Learned estimates of DFT results for real and hypothetical materials (not first-principles results).

According to ML-HSE06, a vanadium dopant on a Ta site in silver tantalate (R-3c, #167) (remark: further charges may be stable) has a transition level above valence band (0/-1) of 1.45 eV.
At the ML-r2SCAN+rVV10 level, 1L-PtS₂ on an Au(100) electrode shows a unrelaxed work of separation of 0.85 J/m².